Surrogate-model predictions for real and hypothetical materials:

ML-r2SCAN with HSE06's shift run on amorphous Sb28Si56Se16 (remark: a learned potential made the glass; this method failed a lab check) finished: estimated Tauc gap = 0.79 eV
ML-r2SCAN+rVV10 with HSE06 band edges run on Si3N4(10-10) (P63/m) with a MgCl2(0001) (P-3m1) overlayer finished: hole barrier from MgCl2 into Si3N4 = -2.15 eV